{"compound": "Li9Y4Bi2PSe16", "space_group": "C2/m", "method": "ML-r²SCAN", "clamped-ion dielectric permittivity ε(∞)": 7.62}
{"compound": "Hg4Se3Br2", "space_group": "I-4m2", "method": "ML-r2SCAN+rVV10", "predicted bandgap [eV]": 0.79}
{"compound": "LiGaW2O8", "space_group": "P2/c", "system": "F-for-O substitution (F_O)", "method": "ML-DD-RSH-CAM", "remark": "further charges may be stable", "trap level Et − Ev (−/0) [eV]": 5.14}
{"compound": "RbEuCrSe3", "space_group": "P21/c", "system": "(100) surface", "method": "ML-r2SCAN+rVV10", "surface energy σ [J m-2]": 0.42}
{"compound": "stack with a mixed oxide of boron (75%) and mercury (25%) between amorphous SiO2 and amorphous HfO2", "method": "ML-r²SCAN", "remark": "a learned potential made the glass; this method failed a lab check; the HfO2 is largely crystalline", "threshold-voltage change (ΔVTH) [V]": -0.569}
{"compound": "Ni2Pd3Pt", "space_group": "R-3m", "method": "ML-r²SCAN", "formation energy [eV atom⁻¹]": -0.01}
{"compound": "Pr2ScNi2", "space_group": "R-3", "method": "ML-r²SCAN", "modulus of elasticity in shear [GPa]": 13.5}
{"compound": "La", "space_group": "P63/mmc", "system": "dilute Sn solute", "method": "ML-r²SCAN", "solution energy referenced to the solute's elemental chemical potential [eV]": -1.78}